Ba7SrTi8Cu4Sn4F56 (space group R3m) by ML-HSE06 -> predicted minimum direct band gap 2.06 eV
ThNp3Hg4Os4Br24 (space group Pnma) by ML-r2SCAN+rVV10 -> predicted minimum direct band gap 1.06 eV
Fr2PdF4 (space group No. 12) by ML-HSE06 -> predicted minimum direct band gap 4.44 eV
CsNb3S8 (space group No. 62) by ML-HSE06 -> predicted minimum direct band gap 1.50 eV
C10H8N2O4 (space group P21) by ML-r2SCAN+rVV10 -> predicted minimum direct band gap 2.60 eV
Li2V2SiBi4O14 (space group No. 9) by ML-r2SCAN+rVV10 -> predicted minimum direct band gap 3.12 eV
BaSnO2 (space group No. 59) by ML-r2SCAN+U -> predicted minimum direct band gap 1.23 eV
Sr4MnF10 (space group I4/m) by ML-r2SCAN+U -> predicted minimum direct band gap 5.62 eV
TlGdGeCl6 (space group No. 149) by ML-r2SCAN+U+rVV10 -> predicted minimum direct band gap 3.45 eV
RaTa6CoAg2N9F9 (space group No. 15) by ML-HSE06 -> predicted minimum direct band gap 2.62 eV
C11H21N2S5P (space group No. 4) by ML-r2SCAN+rVV10 -> predicted minimum direct band gap 3.43 eV
Ba2Be2As3 (space group No. 12) by ML-r2SCAN+rVV10 -> predicted minimum direct band gap 0.45 eV
GeMg(SeO3)2 (space group No. 12) by ML-r2SCAN+U -> predicted minimum direct band gap 3.56 eV
BiAlF6 (space group No. 225) by ML-r2SCAN -> predicted minimum direct band gap 6.21 eV
Y2RhFeO6 (space group P21/c) by ML-r2SCAN+U -> predicted minimum direct band gap 1.50 eV
NaAc3SrO6 (space group C2/c) by ML-HSE06 -> predicted minimum direct band gap 4.60 eV
Fr2Ca(CO3)2 (space group R-3m) by ML-r2SCAN -> predicted minimum direct band gap 4.68 eV
Mn2Cu7Sb7F42 (space group No. 15) by ML-r2SCAN+U -> predicted minimum direct band gap 0.56 eV
C9H4ClErGa2Se8 (space group No. 2) by ML-HSE06 (remark: 4f levels left out) -> predicted minimum direct band gap 3.03 eV
KSr2PuO6 (space group P21/c) by ML-r2SCAN+U -> predicted minimum direct band gap 2.24 eV
Ti3NiTe3Br2F32 (space group No. 11) by ML-r2SCAN -> predicted minimum direct band gap 2.32 eV
PuBiO4 (space group No. 14) by ML-r2SCAN+U -> predicted minimum direct band gap 1.27 eV
BiBO3 (space group No. 14) by ML-GW (G0W0 from r2SCAN) -> predicted minimum direct band gap 5.18 eV
Lu18Pu3V6O46 (space group No. 10) by ML-HSE06 -> predicted minimum direct band gap 2.02 eV
TlBa2AlO5 (space group No. 46) by ML-HSE06 -> predicted minimum direct band gap 2.28 eV
Ba3Hf2NO9 (space group No. 12) by ML-HSE06 -> predicted minimum direct band gap 2.41 eV
LiSbTe3 (space group C2) by ML-HSE06+D3 -> predicted minimum direct band gap 0.95 eV
Cs3F3P2 (space group No. 166) by ML-optB86b-vdW -> predicted minimum direct band gap 1.75 eV
Sc2GaB3O9 (space group No. 3) by ML-HSE06+D3 -> predicted minimum direct band gap 6.49 eV
Li2BaTiSe4 (space group I-42m) by ML-HSE06 -> predicted minimum direct band gap 2.53 eV
Y3In3Te16S2 (space group No. 8) by ML-HSE06 -> predicted minimum direct band gap 1.13 eV
NaNiCoO4 (space group No. 13) by ML-HSE06 -> predicted minimum direct band gap 2.86 eV